# ML estimates for known or invented materials (not calculations)

Calculations on C16H12MnN8 in C2/c with ML-r2SCAN+rVV10 yield a conduction-band effective mass of 7.5 m0.

With ML-HSE, we obtain for RbNa2GeF8 in P21 a predicted energy band gap of 4.01 eV.

Calculations on Pm-3m Fe4N(110) on P-3m1 SrMg2N2(10-11) with ML-r2SCAN+rVV10 with HSE06 band edges (remark: this method failed a lab check) yield an n-type Schottky barrier height of 1.16 eV.

With ML-r²SCAN, we obtain for Sc2CaSb in Pmn21 a Drude plasma energy ħΩ_p of 1.53 eV.